Within ML-r²SCAN+rVV10 shifted to the HSE06 gap, monoclinic Na2ZnPo3As3I4Cl3 (P2_1) is found to have a maximum theoretical PV efficiency for a 0.5-micrometer-thick absorber (direct absorption only) of 23.3 %.
Within ML-r²SCAN+rVV10, BeGaSiAs3 (Cm) is found to have a volume of 20.0 Å^3/atom.
Within ML-r²SCAN+rVV10, CaGeO2(O2) (P21/c) is found to have a conduction-band effective mass along c of 1.07 mₑ.
Within ML-r2SCAN, orthorhombic W3Rh2Ir3 (Immm) is found to have a N(EF) with SOC of 0.577 per eV per atom.
Within ML-r2SCAN, tetragonal Y4Pt2O (I4/mmm) is found to have a fraction of daylight transmitted by a 10-nm-thick film of 39.4 %.
C8H13IrO3 (P-1) was studied in ML-r²SCAN+rVV10, where its hole density-of-states effective mass equals 10.0 mₑ.
Within ML-r2SCAN, Y5Ir4Sn (P4/mmm) is found to have an intensity reflection coefficient at 450 nm of 41.1 %.
Within ML-r2SCAN, orthorhombic BaPd2InAl (Imm2) is found to have an energy width ΔE of the hyperbolic window of 0.000 eV.
Within ML-r²SCAN+rVV10 with HSE06 band edges, a substitutional oxygen impurity at the iridium site in monoclinic OsIrGeAs3 (Pm) (optimal growth conditions for forming the defect) (remark: further charges may be stable) is found to have a formation energy at the VBM for charge state +1 of 1.68 eV.
orthorhombic CaZn2GaSi (Pmm2) was studied in ML-r2SCAN, where its minimum reflectance of the dip equals 48.1 %.
Within ML-r²SCAN shifted to the HSE06 gap, tetragonal SrIrTaO6 (P4_2nm) is found to have a n(E ⊥ c) at 589 nm of 3.14.
Within ML-r²SCAN+rVV10 and HSE06, orthorhombic cesium europium chloride (CsEuCl3) (Pnma) is found to have a max. polar LO freq. of 248 cm^-1.